ML estimates for known or invented materials (not calculations):

When a MgBr₂(0001)/Li₂Se(110) heterostructure is calculated with ML-r²SCAN+rVV10 with HSE06 band edges, the valence offset (film less substrate) is -2.4 eV.